formula & theory & remark & valence band discontinuity ΔEv (positive if higher in β-Al1.25In0.25Ga0.5O3) [eV] \\
\hline
junction between β-Al1.25In0.25Ga0.5O3 and β-Al0.75Ga1.25O3 on a (010) β-AlIn0.25Ga0.75O3 substrate & an ML model of a dielectric-dependent hybrid+SOC & this method failed a lab check & -0.17 \\